LaCrO4Cl in C2/m, no. 12 by ML-r²SCAN+U shifted to the HSE06 gap -> direct absorption at 589 nm 0 per μm
SrPd2Sn2 in C2/m, no. 12 by ML-r2SCAN -> interband ε2 (1.5 eV) 17
Na3AgBr4 in I4/mmm by ML-r2SCAN -> distance to the next conduction band 2.3 eV
MnCoAs in P-62m, no. 189 by ML-r2SCAN -> Poisson ratio 0.28
Au5Al in P-62m, no. 189 by ML-r2SCAN -> permittivity at 633 nm (ε2) 11
CaYCo4Au4 in P4/mmm, no. 123 by ML-r2SCAN -> rms Fermi velocity 4.5 ×10⁵ m/s
La2Pd6Pt in C2/m, no. 12 by ML-r2SCAN -> absorption of a small sphere in water (700 to 1350 nm) 4.7 μm²/μm³
TiTaMgIn in Pmmm by ML-r2SCAN -> elastic constant (C33) 162 GPa
Mg3Pt2Ga9 in Immm, no. 71 by ML-r2SCAN -> Poisson ratio 0.33
Ru2Ge3 in Pbcn, no. 60, evaluated at temperature T = 300 K by ML-r2SCAN -> isochoric heat capacity 2.5 MJ/(m³ K)
YScFe2 in Fm-3m, no. 225 by ML-r2SCAN -> interband ε2 (1 eV) 21
Li5Nb8GaO23 in P-6c2 by ML-HSE06 -> estimated band gap with spin-orbit coupling 2.0 eV